Surrogate-model predictions for known or invented materials.

Tm₄Mn₈Al₄V₅B₈Ru₁₁ [C2/m] / ML-DFT-r2SCAN / DOS at the Fermi level 0.43 per eV per atom
SrAgBiS₃ [P2₁/m], at 300 K / ML-r2SCAN+rVV10 / mode-heat-capacity-weighted average anharmonic linewidth as a percentage of frequency 7.1
Mg₅Zn₄Mn [P4/mmm] / ML-DFT-r2SCAN / E_coh per atom 1.8 eV/atom
K3Y3TiO8 [R-3m] / ML-r2SCAN+U shifted to the HSE06 gap / direct-transition absorption coefficient α(589 nm) 0 per μm